tetragonal Cu2CdSnTe4 (101) deposited on monoclinic InTaO4 (110) by ML-r2SCAN+rVV10 (remark: this method failed a lab check) => work per unit area to separate the interface into two free surfaces 0.7 J/m^2
cubic Cr (100) deposited on cubic Mo (100) by ML-r2SCAN+rVV10 (remark: this method failed a lab check) => work per unit area to separate the interface into two free surfaces 5.0 J/m^2
rhombohedral KNO3 (11-20) deposited on rhombohedral MoS2 (0001) by ML-r2SCAN+rVV10 (remark: this method failed a lab check) => work per unit area to separate the interface into two free surfaces 0.2 J/m^2
cubic LiCl (100) deposited on InSe (0001) [P-6m2] by ML-r2SCAN+rVV10 (remark: this method failed a lab check) => work per unit area to separate the interface into two free surfaces 0.2 J/m^2
TiO2 (101) [I41/amd] deposited on hexagonal BaTiSi3O9 (0001) by ML-r2SCAN+rVV10 (remark: this method failed a lab check) => work per unit area to separate the interface into two free surfaces 1.7 J/m^2
cubic Au (100) deposited on orthorhombic Ca2Ga2O5 (010) by ML-r2SCAN+rVV10 (remark: this method failed a lab check) => work per unit area to separate the interface into two free surfaces 1.0 J/m^2
Pm-3m Ca3PN(110) on P21/c BaO2H2(001), fit 2 by ML-r2SCAN+rVV10 (remark: this method failed a lab check) => work per unit area to separate the interface into two free surfaces 1.1 J/m^2
orthorhombic TiSi (210) deposited on cubic CdO (100) by ML-r2SCAN+rVV10 (remark: this method failed a lab check) => work per unit area to separate the interface into two free surfaces 1.8 J/m^2
monoclinic Bi2Se3O10 (100) deposited on orthorhombic ZrGe (001), lattice match 2 by ML-r2SCAN+rVV10 (remark: this method failed a lab check) => work per unit area to separate the interface into two free surfaces 1.8 J/m^2
orthorhombic Ba5Sb4 (100) deposited on cubic PbS (100) by ML-r2SCAN+rVV10 (remark: this method failed a lab check) => work per unit area to separate the interface into two free surfaces 0.7 J/m^2
orthorhombic CdP2 (100) deposited on trigonal Sm2O2S (0001) by ML-r2SCAN+rVV10 (remark: this method failed a lab check) => work per unit area to separate the interface into two free surfaces 0.6 J/m^2
cubic CoGa (110) deposited on cubic Cu (100), lattice match 3 by ML-r2SCAN+rVV10 (remark: this method failed a lab check) => work per unit area to separate the interface into two free surfaces 3.3 J/m^2